Estimates, from a fitted model

For each compound: ML-estimated thermal conductivity [W/(m K)]; ML-estimated Vickers hardness [GPa]; ML-estimated highest phonon frequency [cm-1]
MnGeAs2 | 6.8 3.87 270
LiFeH4S2ClO6 | 1.7 2.20 2424
MgAs | 2.3 2.98 302
LaNiP | 8 4.76 304
CrCoAs | 3.6 6.9 320
In0.9Ga0.1Cu0.45Ag0.5Rh2 | 58 3.84 234
Ga5AgS8 | 1.9 3.66 404
Fe2Ce4Ca2Te2S9 | 1.0 2.53 354
La2Sb2Rh2S4O5 | 2.0 3.94 573
K3Ba2Al2Zn4As7 | 1.3 3.47 327
AlCa3As3 | 1.9 4.01 349
tetragonal CrTe2Tl [I4/mcm, #140] | 1.0 1.41 213
Cu0.98Cd0.02Cl | 0.73 0.64 180
CuHg0.6Sn1.4O4 | 3.5 7.0 702
TlLiTe | 0.63 0.66 257
MoAs1.7P0.3 | 9 8.1 401